# Output of a DFT surrogate for known or invented materials

With ML-r²SCAN, we obtain for Po4Ag2Ga3 (C2/m) a formation enthalpy of -0.12 eV per atom.

Calculations on Zr6Co7Sb2AsC (P-1, no. 2) with ML-r²SCAN yield a formation enthalpy of -0.52 eV per atom.

With ML-r2SCAN+U+rVV10, we obtain for CaAl2Cl8 (C2/c, no. 15) a formation enthalpy of -2.01 eV per atom.

With ML-r2SCAN+rVV10, we obtain for Cs2Na2CeSe4 (C2/m, no. 12) a formation enthalpy of -1.61 eV per atom.

Calculations on CaW2Al4 (I4/mmm, no. 139) with ML-GGA-PBEsol yield a formation enthalpy of -0.16 eV per atom.

Calculations on AlMo3O6 (P6322, no. 182) with ML-HSE yield a formation enthalpy of -2.04 eV per atom.

With ML-r2SCAN+rVV10, we obtain for Y5PtTe4 (I4/mmm, no. 139) a formation enthalpy of -1.51 eV per atom.

Calculations on BaSr3Zr5SiO16 (P4/mmm, no. 123) with ML-r²SCAN yield a formation enthalpy of -3.54 eV per atom.

With ML-r2SCAN+rVV10, we obtain for HfZr2PtO8 (P21, no. 4) a formation enthalpy of -2.98 eV per atom.

Calculations on Au2ZnGa (C2/c) with ML-r²SCAN yield a formation enthalpy of -0.16 eV per atom.

With ML-r²SCAN, we obtain for VTi3Cr4 (Pmmm, no. 47) a formation enthalpy of 0.05 eV per atom.

Calculations on LaMoB4 (Immm, no. 71) with ML-r²SCAN yield a formation enthalpy of -0.47 eV per atom.